Estimated by a model fitted to DFT

monoclinic hafnium oxide, W–Na complex (W_Hf–Na_Hf)
functional: surrogate HSE06
remark: shallow levels aren't counted
E(4-/3-) - E_VBM: 5.67 eV

β-silicon nitride (space group P63/m, hexagonal), B–As complex (B_Si–As_N)
functional: ML-estimated HSE06
remark: shallow levels aren't counted
E(+/2+) - E_VBM: 0.35 eV